Source of all values: a machine-learned model estimating the named method's output, not calculations or measurements. Some random noise has been added.

The ML-r²SCAN segregation energy for S substituting for Si at the interface between CoSi and Si(111) (remark: an idealized interface) is about -2.2 eV.
Note that the ML-r²SCAN segregation energy per dopant atom for the Zr_i defect sitting between the ScGe film and the Si(001) surface (remark: an idealized interface) is -3.32 eV.
In the ML-r²SCAN description of Zn substituting for Si in the interfacial region of Hf$_{4}$CuSi$_{4}$/SiGe(110) (remark: an idealized interface), the bulk-to-interface transfer energy (dopant energy at the best interface site minus that in the semiconductor) is about -1.52 eV.
Density functional theory with ML-r²SCAN puts the interface segregation energy (referenced to the dopant inside the semiconductor, negative if the best interface site attracts it) for one vanadium atom in an interstitial position at the Gd$_{3}$Si$_{5}$/SiGe(110) interface (remark: an idealized interface) at -2.7 eV.
Q: What is the ML-r²SCAN segregation energy (negative when the best interface site is more stable than a site inside the semiconductor) for one Cr atom in an interstitial position at the buried interface of PdSi-covered Si(110) (remark: an idealized interface)? A: -1.41 eV.
